Compound & Method & Electron barrier [eV] \\
\hline
Al(001) on Sn-ended SrSnO3(010) (orthorhombic perovskite structure) & ML-r2SCAN+rVV10 with HSE06 band edges & 0.11 \\